Estimates for ideal, clean interfaces

1. Fd-3m Si(111) on R-3m CdCl2(0001): ML-r2SCAN+rVV10 separation work 0.26 J/m^2
2. R-3m SrZrN2(10-14)/Fm-3m Rb2TeCl6(110) interface: ML-r2SCAN+rVV10 separation work 0.74 J/m^2
3. P6_3/mmc Nb2AlC(0001)/R-3m GeSb2Te4(0001) interface: ML-r2SCAN+rVV10 (remark: this method failed a lab check: work of separation) separation work 2.42 J/m^2
4. Fm-3m YSe(100) on Fm-3m ThSe(100): ML-r2SCAN+rVV10 separation work 1.21 J/m^2
5. Pnnm CuSe2(101)/C2/m BiS2(10-1) interface: ML-r2SCAN+rVV10 (remark: this method failed a lab check: work of separation) separation work 0.38 J/m^2
6. P4/mmm FePt(001)/I-42m Cu2CdGeTe4(103) interface: ML-r2SCAN+rVV10 (remark: this method failed a lab check: work of separation) separation work 2.52 J/m^2
7. Im-3m Fe(100)/F-43m AlAs(100) interface: ML-r2SCAN+rVV10 (remark: this method failed a lab check: work of separation) separation work 3.02 J/m^2
8. Pna2_1 BeSiN2(010)/Cmc2_1 Si2N2O(110) interface: ML-r2SCAN+rVV10 separation work 3.75 J/m^2
9. C2/m As2Te3(001)/I-42d AgInTe2(110) interface: ML-r2SCAN+rVV10 separation work 0.32 J/m^2
10. P-3m1 SrZn2P2(0001)/F-43m BeSe(110) interface: ML-r2SCAN+rVV10 separation work 0.47 J/m^2
11. I4/mcm Co2B(110)/Fm-3m SrSe(100) interface: ML-r2SCAN+rVV10 (remark: this method failed a lab check: work of separation) separation work 1.34 J/m^2
12. Ibam V6Si5(110)/Pm-3m TiTc(100) interface: ML-r2SCAN+rVV10 separation work 5.16 J/m^2